Machine-learning estimates, not calculations

compound	symmetry	case	theory	result
3C-SiC	F-43m	Ag-on-C substitution adjacent to an interstitial O atom	ML-HSE06	binding energy (positive if they attract) (Ag_C(+1) + O_i(0) → Ag_C–O_i(+1)) 1.27 eV
wurtzite GaN	-	nearest-neighbor pair of interstitial manganese and hafnium in place of one gallium atom	ML-estimated HSE06	energy released by the reaction Hf_Ga(+1) + Mn_i(0) + e⁻ → Hf_Ga–Mn_i(0) 0.34 eV
β-Ga2O3	-	nickel interstitial beside zirconium at a gallium site	ML-estimated HSE06	binding energy (positive if they attract) (Fermi level at the host's own trapped hole's level) -0.91 eV
monoclinic ZrO2	P21/c	substitutional arsenic on the zirconium sublattice paired with a Ni_i interstitial	ML-HSE06	binding energy of the +1 complex 0.99 eV
low quartz (SiO2)	-	F replacing an O atom next to a Na_i interstitial	ML-predicted HSE06	charge-neutral pair binding energy 4.2 eV
molybdenite (MoS2)	P63/mmc	nearest-neighbor pair of In substituting for Mo and Be substituting for Mo	ML-estimated HSE06	binding energy for E_F pinned at mid-gap 0.08 eV
litharge-type SnO	-	C on the O sublattice as a nearest neighbour of the Zr_Sn substitutional defect	ML-predicted HSE06	association energy for C_O(0) + Zr_Sn(0) → C_O–Zr_Sn(0) 0.01 eV
MgO	Fm-3m	nearest-neighbour configuration of the Sn_Mg substitutional defect and the F-on-O substitution	surrogate HSE06	binding energy (positive if they attract) (between neutral defects) 1.25 eV
wurtzite ZnO	P63mc	interstitial Be atom immediately neighbouring a vacancy left by a missing Zn atom	estimated HSE06	binding energy (positive if they attract) (v_Zn(-2) + Be_i(+2) → v_Zn–Be_i(0)) 4.15 eV
antiferrodistortive SrTiO3	-	Al on the Ti sublattice and a single S atom replacing O on neighbouring sites	surrogate HSE06	Fermi-level-dependent binding energy at the host's own trapped hole's level 1.13 eV
diamond cubic Si	-	nearest-neighbour pair of a vacancy left by a missing Si atom and interstitial Fe	estimated HSE06	binding energy for v_Si(0) + Fe_i(+1) → v_Si–Fe_i(+1) 1.51 eV
hafnon, HfSiO4	-	nearest-neighbour configuration of Zr substituting for Si and the Cu interstitial	estimated HSE06	binding energy (positive if they attract) (Zr_Si(0) + Cu_i(+3) → Zr_Si–Cu_i(+3)) 0.43 eV
CuAu-I ordered InGaAs2	P-4m2	Ca-on-Ga substitution paired with the Al_In substitutional defect at nearest-neighbour distance, an ordered alloy	ML-estimated HSE06	binding energy (positive if they attract) (Fermi level at the valence band's top) 0.08 eV
hexagonal La2O3	-	Al at a site normally held by La adjacent to Ca occupying one La site	ML-predicted HSE06	complex binding energy, Al_La(+1) + Ca_La(0) → Al_La–Ca_La(+1) 0.42 eV
ceria (CeO2)	-	complex of Sc on the Ce site and Zn on the Ce site	ML-predicted HSE06	complex binding energy for total charge -1 0.74 eV
theta-Al2O3	-	As_O substitutional defect and substitutional Mn on the Al site side by side	ML-predicted HSE06	neutral binding energy 1.31 eV
bixbyite In2O3	Ia-3	Cl on O's site next to Mo on In's site	ML-predicted HSE06	fixed-charge binding energy (q = +3) -0.97 eV
germanium	-	complex of Si on the Ge site and a Zn atom occupying a Ge site	ML-predicted HSE06	energy released by the reaction Si_Ge(0) + Zn_Ge(-2) → Si_Ge–Zn_Ge(-2) -0.05 eV
HfO2	Pca21	Al_Hf-P_O pair	estimated HSE06	energy gain upon Al_Hf(-1) + P_O(+3) → Al_Hf–P_O(+2) 2.49 eV
orthorhombic Si2N2O	-	P occupying one Si site as a nearest neighbour of the Fe_Si substitutional defect	estimated HSE06	binding energy with pair and constituents neutral 5.29 eV
cubic diamond (C)	-	nearest-neighbour configuration of Cr at an interstitial site and La on the C sublattice	ML-predicted HSE06	neutral complex dissociation energy 4.51 eV
crystalline InGaZnO4, with Ga and Zn ordered in rows	-	Zr on the In sublattice with substitutional Zr on the Zn site as its nearest neighbour	ML-estimated HSE06	binding energy (positive if they attract) (Fermi level at the conduction band's bottom) -0.32 eV
zinc-blende ZnSe	-	complex of an iron atom at an interstitial site and an iron interstitial	ML-estimated HSE06	neutral complex dissociation energy 0.35 eV
w-AlN	-	Li on the Al sublattice immediately neighbouring the K_Al substitutional defect	ML-estimated HSE06	binding energy (positive if they attract) (between neutral defects) 2.19 eV
zinc-blende CdTe	-	F_Te-O_i complex	ML-HSE06	binding energy of the neutral pair 0.6 eV
zinc-blende AlAs	-	single Ta atom replacing Al next to one Be atom in an interstitial position	ML-estimated HSE06	binding energy, neutral complex from neutral partners 0.59 eV
zinc-blende BAs	-	extra N atom between lattice sites directly beside the Be interstitial	estimated HSE06	charge-conserving binding energy for Be_i(0) + N_i(-1) → Be_i–N_i(-1) 0.87 eV
rutile GeO2	P42/mnm	C atom occupying an O site next to a Fe interstitial	surrogate HSE06	binding energy (positive if they attract) (C_O(-1) + Fe_i(+1) → C_O–Fe_i(0)) 2.07 eV
rhombohedral LaAlO3	R-3c	silicon replacing an aluminum atom beside carbon substituting for aluminum	estimated HSE06	complex binding energy for total charge +4 -0.13 eV
rutile SnO2	-	Se_O-Zn_Sn complex	ML-estimated HSE06	defect-pair binding energy for Se_O(+2) + Zn_Sn(0) → Se_O–Zn_Sn(+2) 3.56 eV
zinc-blende GaSb	-	hafnium in place of one gallium atom next to substitutional tellurium on the antimony sublattice	ML-HSE06	binding energy at E_F = the valence band's top -0.2 eV
cuprite Cu2O	-	nearest-neighbour configuration of a single Si atom replacing Cu and the Cu_i defect	ML-predicted HSE06	E_B (neutral) 1.59 eV